* CoMnSi₂ in Immm: ML-r2SCAN DOS(EF) (with SOC) 0.257 per eV per atom
* AlRh₂Y₂ in P4/mbm: ML-r2SCAN DOS(EF) (with SOC) 0.538 per eV per atom
* AgPtZn₄ in C2/m: ML-r2SCAN DOS(EF) (with SOC) 0.256 per eV per atom
* Y24Sn2H12PdSe3S6 in R-3m: ML-r2SCAN+rVV10 DOS(EF) (with SOC) 0.412 per eV per atom